Surrogate-model predictions for known or invented materials (not simulated directly):

ZrCr₂/AlSb (110) / ML-r2SCAN meta-GGA / interface energy E_int 0.39 J/m2
HfNF in P21/c / ML-r2SCAN meta-GGA (remark: without LO-TO splitting) / highest Γ-point phonon frequency 800 cm⁻¹
amorphous Bi₀.₃₉Ta₀.₃₈Zr₀.₂₃O₁.₉₉₅ / ML-r2SCAN+rVV10 (remark: a learned potential made the glass) / ΔE_f -2.64 eV/atom
TiCo₂Ga/AlN (0001̄) / ML-r2SCAN meta-GGA / interface energy E_int 2.44 J/m2
junction between Hg₀.₁₂₅Zn₀.₈₇₅S₀.₂₅Te₀.₇₅ and GaAs₁₋ₓSbₓ (x = 0.875) grown on GaSb(001) / ML-HSE06+SOC (remark: this method failed a lab check) / VBO (first layer − the second layer) -0.67 eV
ZrAlCuNiPd in P21 / ML-r2SCAN meta-GGA / formation energy -0.56 eV/atom
AcGeBO₅ in P3₁21 / ML-HSE06, on the structure from r2SCAN+U / high-frequency dielectric constant 3.18
LiY₂S₂RhB₁₂ in Pmm2 / ML-r2SCAN meta-GGA / compression modulus 162 GPa
barium indium antimonide Ba₅In₄Sb₆ in Pmmn, V_In[0], μ_In at the In-rich limit / ML-r2SCAN+rVV10 / defect formation enthalpy ΔH_f 1.17 eV
CaIr₂In₅ intermetallic in Immm / ML-r2SCAN meta-GGA / plasma frequency ω_p 4.17 eV
MoMnFe₄ intermetallic in F4̄3m, (210) surface plane / ML-r2SCAN meta-GGA / work function 4.16 eV
Ta₄SiSe₈ in F4̄3m / ML-HSE06 hybrid DFT / predicted electronic band gap 0.05 eV